{"compound": "TaTiMg2SrN5", "space_group": "Cc, no. 9", "method": "ML-HSE", "remark": "without LO-TO splitting", "maximum zone-center phonon frequency (no LO-TO splitting) [cm⁻¹]": 893}